Estimated by a model fitted to DFT

formula & symmetry & system & method & neutral binding energy [eV] \\
\hline
HfSiO4 & I41/amd & H_i-N_i complex & ML-estimated HSE06 & 4.73 \\